## tetragonal Sc2Ir2In3Cu in P-4m2, #115
ML-DFT (r2SCAN) results
real part of the relative permittivity at 633 nm: 0.2

## tetragonal LaMg2PtAu in I4mm, #107
ML-DFT (r2SCAN) results
real part of the relative permittivity at 633 nm: -8.9

## rhombohedral Y3AlNi8 in R3m, #160
ML-DFT (r2SCAN) results
real part of the relative permittivity at 633 nm: -6.4

## Ca4Al4BiPd7Pb in P3m1
ML-DFT (r2SCAN) results
real part of the relative permittivity at 633 nm: -7.2

## CaPdAu11 in C2/m
ML-DFT (r2SCAN) results
real part of the relative permittivity at 633 nm: -8.5

## cubic Sc3Ni6Zn2 in Im-3m, #229
ML-DFT (r2SCAN) results
real part of the relative permittivity at 633 nm: -11.5

## tetragonal LiVNiIr in P-4m2, #115
ML-DFT (r2SCAN) results
real part of the relative permittivity at 633 nm: 4.6

## hexagonal Zn6Si3Ag4Ge6Pt2 in P-6m2, #187
ML-DFT (r2SCAN) results
real part of the relative permittivity at 633 nm: -5.5

## tetragonal ZrMn5As in P4/mmm, #123
ML-DFT (r2SCAN) results
real part of the relative permittivity at 633 nm: 0.6

## DyPt3Zn2 in P6/mmm
ML-DFT (r2SCAN) results
real part of the relative permittivity at 633 nm: -3.0

## rhombohedral SrMg13Mo3Rh9 in R3m, #160
ML-DFT (r2SCAN) results
real part of the relative permittivity at 633 nm: -1.8

## hexagonal Zn15CuNi3Pt2 in P-6, #174
ML-DFT (r2SCAN) results
real part of the relative permittivity at 633 nm: -9.1

## tetragonal Pd5SnS in P4/mmm, #123
ML-DFT (r2SCAN) results
real part of the relative permittivity at 633 nm: -4.6

## rhombohedral Sc4Pd3Si in R-3m, #166
ML-DFT (r2SCAN) results
real part of the relative permittivity at 633 nm: -2.2

## tetragonal HfNi2Ge2 in P4/nmm, #129
ML-DFT (r2SCAN) results
real part of the relative permittivity at 633 nm: 4.0

## NbMnPd2 in P4/mmm
ML-DFT (r2SCAN) results
real part of the relative permittivity at 633 nm: 7.3

## CrB-type MnB
ML-DFT (r2SCAN) results
real part of the relative permittivity at 633 nm: 1.6

## orthorhombic Ru2Ge in Pnma, #62
ML-DFT (r2SCAN) results
real part of the relative permittivity at 633 nm: -1.1

## Ga5Mn4 in P-3m1
ML-DFT (r2SCAN) results
real part of the relative permittivity at 633 nm: -1.8

## orthorhombic LaGaTiO in C222_1, #20
ML-DFT (r2SCAN) results
real part of the relative permittivity at 633 nm: 2.5

## tetragonal CaMgAl in P4/nmm, #129
ML-DFT (r2SCAN) results
real part of the relative permittivity at 633 nm: -12.9

## orthorhombic Sc5As2P2 in Cmce, #64
ML-DFT (r2SCAN) results
real part of the relative permittivity at 633 nm: 6.6

## hexagonal Hf8V7C4Se4S2 in P-6m2, #187
ML-DFT (r2SCAN) results
real part of the relative permittivity at 633 nm: 3.0

## Y3PtCu2In3 in P-62m
ML-DFT (r2SCAN) results
real part of the relative permittivity at 633 nm: 0.7

## tetragonal Ba2AlGa2SiPd4 in P-4m2, #115
ML-DFT (r2SCAN) results
real part of the relative permittivity at 633 nm: -10.4

## rhombohedral ScZrPd4 in R-3m, #166
ML-DFT (r2SCAN) results
real part of the relative permittivity at 633 nm: 3.7

## Ba2Ga3In4Bi in P-4m2
ML-DFT (r2SCAN) results
real part of the relative permittivity at 633 nm: -3.3

## monoclinic Sc4GeAsSe2 in P2/m, #10
ML-DFT (r2SCAN) results
real part of the relative permittivity at 633 nm: 6.5

## tetragonal La2MgPtN in P4/mmm, #123
ML-DFT (r2SCAN) results
real part of the relative permittivity at 633 nm: 0.6

## Y2AuGa8 in P4/mmm
ML-DFT (r2SCAN) results
real part of the relative permittivity at 633 nm: -10.1

## Ag3Au4Sn in I4/mmm
ML-DFT (r2SCAN) results
real part of the relative permittivity at 633 nm: -16.0

## rhombohedral Y3MgNi8 in R3m, #160
ML-DFT (r2SCAN) results
real part of the relative permittivity at 633 nm: -7.9